| formula | method | remark | material density [g/cm³] |
|---|---|---|---|
| amorphous Hf61Ge15Nb14Zr10 oxide | ML-r²SCAN+rVV10 | a learned potential made the glass | 7.54 |
| amorphous Ta49Si28Al19Ti4 oxide | ML-r²SCAN+rVV10 | a learned potential made the glass | 5.22 |
| non-crystalline Te-S-Ge (38 at.% S and 21 at.% Ge, balance Te) | ML-r²SCAN+rVV10 | a learned potential made the glass | 4.19 |
| amorphous Y79Hf21 oxynitride with 27% N | ML-r²SCAN+rVV10 | a learned potential made the glass | 6.04 |
| a-Fe-Co-B (34 at.% Co and 31 at.% B, balance Fe) | ML-DFT (r2SCAN) | a learned potential made the glass | 7.57 |
| non-crystalline Te-Si-In (23 at.% Si and 23 at.% In, balance Te) | ML-r²SCAN+rVV10 | a learned potential made the glass | 4.97 |
| amorphous Sb27As35Te38 | ML-r²SCAN+rVV10 | a learned potential made the glass | 5.64 |
| non-crystalline Se-Te-Si (15 at.% Te and 8 at.% Si, balance Se) | ML-r²SCAN+rVV10 | a learned potential made the glass | 4.31 |
| non-crystalline Se-P-Te (21 at.% P and 17 at.% Te, balance Se) | ML-r²SCAN+rVV10 | a learned potential made the glass | 4.24 |
| non-crystalline Ge3As2Se5 | ML-r²SCAN+rVV10 | a learned potential made the glass | 4.49 |
| non-crystalline AlBLaON (24.5 at.% Al, 10.5 at.% B, 7.2 at.% La, 46.8 at.% O and 11 at.% N) | ML-r²SCAN+rVV10 | a learned potential made the glass | 3.68 |
| non-crystalline yttrium zirconium aluminum oxide (Zr/(Y+Zr+Al) = 0.37, Al/(Y+Zr+Al) = 0.21) | ML-r²SCAN+rVV10 | a learned potential made the glass | 4.96 |
| non-crystalline SiBaON (34.5 at.% Si, 3 at.% Ba, 43.8 at.% O and 18.8 at.% N) | ML-r²SCAN+rVV10 | a learned potential made the glass | 2.83 |
| non-crystalline aluminum magnesium sodium oxide (Mg/(Al+Mg+Na) = 0.27, Na/(Al+Mg+Na) = 0.1) | ML-r²SCAN+rVV10 | a learned potential made the glass | 2.91 |
| non-crystalline aluminum boron tin oxide (B/(Al+B+Sn) = 0.39, Sn/(Al+B+Sn) = 0.18) | ML-r²SCAN+rVV10 | a learned potential made the glass | 3.58 |
| non-crystalline Bi-Se-As (45 at.% Se and 8 at.% As, balance Bi) | ML-r²SCAN+rVV10 | a learned potential made the glass | 6.76 |